ML-r2SCAN+SOC gives Sn10H11N3O2 [P-1] a conduction-band spin-splitting constant α of 0.0000 eV Å.

ML-r²SCAN predicts that Sc2MnPt [P4/mmm] has a DOS at the Fermi level of 0.76 per eV per atom.

ML-r²SCAN predicts that SrAg4Al2 [Cmmm] has an Im ε_inter at ħω = 5 eV of 4.26.

ML-r²SCAN predicts that Na3Ta2Hg2F14 [Aea2] has a specific heat capacity at constant volume c_V (T = 298 K) of 0.417 J g⁻¹ K⁻¹.

ML-r2SCAN+SOC gives AgMnO4 [P2_1/c] a spin-splitting energy ΔE (CB) of 0.0 meV.

ML-r²SCAN gives La2PdAl7 [P-4m2] a hyperbolic spectral bandwidth Δ(ħω) of 0.000 eV.

ML-r2SCAN+U predicts that PrPO3 [P6_3cm] (at T = 300 K) has a lattice contribution to the thermal conductivity of 4.7 W/m-K.

ML-r²SCAN predicts that Ti2Pt3Si [R-3m] has a Poisson ratio (ν) of 0.295.

ML-r2SCAN+U shifted to the HSE06 gap gives Ac2Pa2Ti6GeO21 [P41212] an optical absorption edge at 1 μm⁻¹ (direct transitions only) of 3.33 eV.

ML-r²SCAN gives Sc2CoSi [P4/mmm] an elastic stiffness constant C11 of 163 GPa.

ML-r²SCAN predicts that PdAg3 [Im-3] has a reflectance trough wavelength of 476 nm.

ML-r2SCAN shifted to the HSE06 gap predicts that Ac2SbH2I [P-3m1] has a Δn at 589 nm of 0.133.

ML-r2SCAN+rVV10 predicts that ZnInSbSe [R3m] (at T = 300 K) has a κ-weighted median phonon speed of 1.86 km s⁻¹.

ML-r²SCAN gives VNiIr2 [P4/mmm] a current spin polarization of -18 %.

ML-r²SCAN predicts that Ag3GaCd2Ta6 [C2/m] has a vibrational free energy at 1000 K of -461 meV atom⁻¹.

ML-r2SCAN+rVV10 shifted to the HSE06 gap gives In3GaTe4 [P31m] a Δn at 589 nm of 0.204.

ML-r²SCAN predicts that CuSi2 [Pnnm] has a volume-normalised absorption cross-section of a small spherical particle in water over 400–700 nm of 8.67 μm²/μm³.

ML-r²SCAN gives Ru2O5 [P-1] a cohesive energy per atom of 4.79 eV per atom.

ML-r2SCAN+U predicts that InFe8MoO3F16 [C2/c] has an E(VB) − E(VB−1) in the spin channel of the valence-band maximum of 0.011 eV.

ML-r2SCAN+U predicts that Cr4O5 [R-3m] has a theoretical density of 5.07 g/cm³.

ML-r2SCAN+U predicts that Y16TaMo15O48 [P-1] has an elastic stiffness constant C66 of 81.7 GPa.

ML-r2SCAN+U gives the BaNi2(AsO4)2 (01-15) surface [R-3] (from the bulk band edges) an electron affinity (EA) of 3.71 eV.

ML-HSE06 gives Sr2Zr7O16 [R-3] an estimated smallest valence-to-conduction band separation at the same k-point of 5.76 eV.

ML-r²SCAN gives Ta3SiN [Cmcm] an Im ε_inter at ħω = 2 eV of 23.4.